1. monoclinic TiO(201)/monoclinic Ba<sub>2</sub>ZnO<sub>3</sub>(001) interface: ML-r2SCAN+rVV10 (remark: this method failed a lab check) work of separation 1.69 J/m²
2. Fm-3m NaF(100) on Fm-3m K2Pt(110): ML-r2SCAN+rVV10 (remark: this method failed a lab check) work of separation 0.30 J/m²
3. Fm-3m LiF(100) on Im-3m Nb(110): ML-r2SCAN+rVV10 (remark: this method failed a lab check) work of separation 0.63 J/m²
4. cubic ZrO<sub>2</sub>(111)/α-BiTaO<sub>4</sub>(010) interface: ML-r2SCAN+rVV10 (remark: this method failed a lab check) work of separation 0.42 J/m²